According to ML-HSE06, Na₂BeB₂Te₅ (space group C2/c, monoclinic) has an electronic part of the relative permittivity (εel) of 5.9.

According to ML-HSEsol, Rb2Sn4TeF8 (space group I4/m) has an electronic part of the relative permittivity (εel) of 3.5.